Surrogate-model predictions for possibly hypothetical materials (not first-principles results)

Q: What does ML-DFT-r2SCAN give for SrCuGe₂ (space group #56)?
A: The plasma energy ħω_p is 3.80 eV.

Task: estimate the ML-DFT-HSE06 result for Zr₂NbBi₂IrPb₂O₁₄ (space group #2).
Answer: ε∞ 5.96

Task: estimate the ML-r2SCAN+rVV10 with HSE06 band edges result for the ruthenium(0001)–beryllium aluminate (100) (olivine structure) interface.
Answer: n-type SBH 5.27 eV

Q: What does ML-r2SCAN+rVV10 give for bilayer CoPS3 (remark: this method failed a lab check)?
A: The work of separation W_sep is 0.294 J/m^2.